ML estimates for real and hypothetical materials.

* Co₃In₂GaO₆ (space group C2/m, monoclinic): ML-r2SCAN+U modulus of elasticity in shear 57 GPa
* P6₃/mmc GaSe (0001) with a P4₂/mnm ZnF₂ (100) overlayer: ML-r2SCAN+rVV10 (remark: this method failed a lab check) work of separation W_sep 0.22 J/m^2
* SbTh₂S₃(001) slab (space group P4̄m2, tetragonal): ML-r2SCAN+rVV10 E_surf 0.79 J/m^2
* NbBi₃O₇(110) slab (space group P1̄, triclinic): ML-r2SCAN E_vac − E_VBM 4.76 eV
* NiAl (110) in contact with NaF (001): ML-r2SCAN+rVV10 with HSE06 band edges Schottky barrier height for electrons 3.32 eV
* SrZnSnTe2O5 (space group P21): ML-HSE06 predicted energy band gap 2.20 eV
* amorphous Sr₀.₃₇Si₀.₂₃Ba₀.₂₂La₀.₁₈O₁.₃₂: ML-r2SCAN (remark: a learned potential made the glass) εs 14.7
* Fm3̄m PtIn₂ (111)/P4/nmm PbClF (001) stack: ML-r2SCAN+rVV10 with HSE06 band edges (remark: this method failed a lab check) Schottky barrier height for electrons 0.47 eV
* K₃BSe₃ (space group Fd3̄m, cubic): ML-r2SCAN ΔHf -1.04 eV per atom
* Pa3̄ PtP₂ (110)/Cmc2₁ Ag₅SbS₄ (110) junction: ML-r2SCAN+rVV10 with HSE06 band edges valence band offset of PtP₂ with respect to Ag₅SbS₄ 0.07 eV
* two-layer Na₂Zr(OH)₆: ML-r2SCAN+rVV10 (remark: this method failed a lab check) ideal work of separation 0.453 J/m^2
* Bi₅NiAu₁₀Te₇(011̄3) slab (space group P3m1, trigonal): ML-RPBE ΔE_OH* (RPBE) 0.46 eV
* InGaP (25% In)/AlAs heterostructure, pseudomorphic on GaAs(001): ML-HSE06 + SOC (remark: this method failed a lab check) conduction band offset of AlAs with respect to In₀.₂₅Ga₀.₇₅P -0.13 eV
* TlHg₆Ge₃Pd₃O₆(112) slab (space group Cmmm, orthorhombic): ML-r2SCAN E_surf 0.37 J/m^2
* P63/mmc Nb4AlC3(0001) on R-3m GeSb2Te4(0001): ML-r2SCAN+rVV10 with HSE06 band edges (remark: this method failed a lab check) Schottky barrier height for electrons -0.16 eV
* CsHgAlTe₃(010) slab (space group C2/c, monoclinic): ML-r2SCAN+rVV10 E_vac − E_VBM 4.54 eV
* P6₃mc MgTe (101̄0) with a Pnma Sr₂Ge (001) overlayer, coincidence cell 2: ML-r2SCAN+rVV10 (remark: this method failed a lab check) work of separation W_sep 0.89 J/m^2
* amorphous Nb₀.₇₃Ge₀.₂₇: ML-r2SCAN+rVV10 (remark: a learned potential made the glass) E 145 GPa
* Sr4ScIn5 (space group P4/mmm), Sr and In on each other's sites, charge: 0: ML-r2SCAN defect formation energy E_form of a closely spaced antisite pair 1.32 eV
* ThCuSiTe (space group P4/nmm, tetragonal): ML-r2SCAN+rVV10 ΔHf -0.75 eV per atom
* Fm3̄m InTe (100)/Fd3̄m ZnGa₂O₄ (100) stack: ML-r2SCAN+rVV10 with HSE06 band edges (remark: this method failed a lab check) Schottky barrier height for electrons 0.51 eV
* Ba3Sr3Al2Ge3Te3 (space group C2): ML-r2SCAN ΔHf -1.18 eV per atom
* Li₂Ag₄Bi₁₂O₂₁ (space group P1̄, triclinic): ML-r2SCAN electronic contribution to the dielectric constant from r2SCAN 5.57
* beryllium titanate (space group R3̄c, rhombohedral): ML-r2SCAN optical dielectric constant 5.63